Estimated by a model fitted to DFT

At the estimated r2SCAN+rVV10 level, P$\bar{6}$m2 TaN(10$\bar{1}$0) deposited on F$\bar{4}$3m GaAs(100) (remark: this method failed a lab check: work of separation) shows a work of separation W$_{sep}$ of 1 J m⁻².
According to estimated r2SCAN+rVV10, Fm$\bar{3}$m DyH$_{2}$(110) deposited on Pnma BaCu$_{2}$S$_{2}$(001) (remark: this method failed a lab check: work of separation) has a work of separation W$_{sep}$ of 1.81 J m⁻².
According to estimated r2SCAN+rVV10, I4/mcm Mo$_{5}$Ge$_{3}$(101) deposited on R$\bar{3}$ CaSnO$_{3}$(0001) (remark: this method failed a lab check: work of separation) has a work of separation W$_{sep}$ of 1.17 J m⁻².
According to estimated r2SCAN+rVV10, P6$_{3}$/mmc SrCuAs(10$\bar{1}$0) deposited on F$\bar{4}$3m GaSb(110) has a work of separation W$_{sep}$ of 0.7 J m⁻².